Estimates, from a fitted model

Columns: ML-estimated Young's modulus [gigapascals]; ML-estimated room-temperature thermal conductivity [W/(m K)]; ML-estimated coefficient of thermal expansion [10⁻⁶/K]
Al8Ti6Sn3C9, 260 30.0 8.4
Nb0.6Ti0.4FeSb, 200 8.6 9.5
BaPb3I4O2, 27 0.484 24.1
Ba2SnGe2, 52 5.5 16.5
Pt0.7Rh0.3, 230 70 9.0
NbFeCu, 210 19.6 10.9
PrB0.594C0.396, 90 10.0 7.7
Pd0.26Se0.74B2, 160 23.0 6.5
AlSiNO3 [P63/mmc], 140 7.5 3.8
Nb2V3As2C3, 290 17.3 8.2
Cu3Si, 170 84 17.2
MoC, 546 130 4.9
HfGa0.9477B0.0193 [Fm-3m], 190 15.4 9.9
BrN, 11 2.03 41.5
Hf0.2Ti0.8, 120 16.8 7.8
Ba3Tl4Se3O18, 62 1.51 14.7